crystal	space group	theory	estimated band gap [eV]
ThZr8VBrO19	P-1	ML-hybrid DFT (HSE06)	2.7
TlGe2Te3	P-31m	ML-hybrid DFT (HSE06)	0.0
scandium chloride	P-31m	ML-hybrid DFT (HSE06)	5.0
AsNF2	Cmc21	ML-hybrid DFT (HSE06)	5.8
Zr8TeSe7O8	Amm2	ML-hybrid DFT (HSE06)	1.3
SrCaBr4F16	P422	ML-hybrid DFT (HSE06)	5.0
La3Sc2AlO9	P-3c1	ML-hybrid DFT (HSE06)	5.7
LiSrLaAs2	P63mc	ML-hybrid DFT (HSE06)	1.1